{"compound": "LaHf", "space_group": "P-62m", "system": "La migration by the interstitial mechanism, path: the easiest", "method": "ML-r2SCAN on a learned potential's paths", "migration barrier [eV]": 0.18}
{"compound": "tetragonal GdNi₂B₂", "space_group": "I4/mmm", "system": "Ni vacancy (Vac_Ni) diffusion, path: the easiest", "method": "ML-r2SCAN on a learned potential's paths", "migration barrier [eV]": 1.82}
{"compound": "tetragonal CaGa₂SnAs₄", "space_group": "I-42m", "system": "Ca vacancy (Vac_Ca) diffusion, ion charge: 2, path: the easiest", "method": "ML-HSE06 on a learned potential's paths", "migration barrier [eV]": 0.93}
{"compound": "tetragonal Y₈Si₅Sb", "space_group": "I-4", "system": "Y interstitial migration, path: the easiest", "method": "ML-r2SCAN on a learned potential's paths", "migration barrier [eV]": 0.84}
{"compound": "orthorhombic BeN₆O₁₄", "space_group": "Fdd2", "system": "Be vacancy (Vac_Be) diffusion, ion charge: 2, path: the easiest", "method": "ML-r2SCAN on a learned potential's paths", "migration barrier [eV]": 1.79}
{"compound": "hexagonal PtTe", "space_group": "P6₃/mmc", "system": "Pt vacancy (Vac_Pt) diffusion, path: the easiest", "method": "ML-r2SCAN on a learned potential's paths", "migration barrier [eV]": 1.08}
{"compound": "Ba2V3O9", "space_group": "P21", "system": "Ba migration by the vacancy mechanism, charge: 2, path: the easiest", "method": "ML-r2SCAN+U on a learned potential's paths", "migration barrier [eV]": 1.25}
{"compound": "LuScS3", "space_group": "Pnma", "system": "Lu migration by the vacancy mechanism, charge: 3, path: the easiest", "method": "ML-r2SCAN on a learned potential's paths", "migration barrier [eV]": 1.67}
{"compound": "tetragonal MgIn₂SnN₄", "space_group": "I-42m", "system": "N vacancy (Vac_N) diffusion, ion charge: -3, path: the easiest", "method": "ML-r2SCAN on a learned potential's paths", "migration barrier [eV]": 1.62}
{"compound": "cubic Fe₃IrN", "space_group": "Pm-3m", "system": "N vacancy (Vac_N) diffusion, path: the easiest", "method": "ML-r2SCAN on a learned potential's paths", "migration barrier [eV]": 2.81}
{"compound": "monoclinic CdPb(PO₄)₂", "space_group": "C2/m", "system": "Cd vacancy (Vac_Cd) diffusion, ion charge: 2, path: the easiest", "method": "ML-r2SCAN on a learned potential's paths", "migration barrier [eV]": 1.55}
{"compound": "monoclinic LaGa₂AlS₆", "space_group": "C2/c", "system": "S vacancy (Vac_S) diffusion, ion charge: -2, path: the easiest", "method": "ML-r2SCAN+rVV10 on a learned potential's paths", "migration barrier [eV]": 0.92}
{"compound": "monoclinic Mg₈Si₇GeP₁₆", "space_group": "P2₁/c", "system": "Si vacancy (Vac_Si) diffusion, ion charge: 3, path: the easiest", "method": "ML-HSE06 on a learned potential's paths", "migration barrier [eV]": 1.25}
{"compound": "Ruddlesden-Popper dicalcium manganate", "space_group": "I4₁/acd", "system": "Ca vacancy (Vac_Ca) diffusion, ion charge: 2, path: the easiest", "method": "ML-HSE06 on a learned potential's paths", "migration barrier [eV]": 1.48}
{"compound": "trigonal CsK₂ScV₂O₈", "space_group": "P-3m1", "system": "K vacancy (Va_K) diffusion, ion charge: 2, path: the easiest", "method": "ML-HSE06 on a learned potential's paths", "migration barrier [eV]": 0.98}
{"compound": "tetragonal La₂CdO₂Se₂", "space_group": "P4₂/nmc", "system": "Cd vacancy (Vac_Cd) diffusion, ion charge: 3, path: the easiest", "method": "ML-r2SCAN on a learned potential's paths", "migration barrier [eV]": 0.80}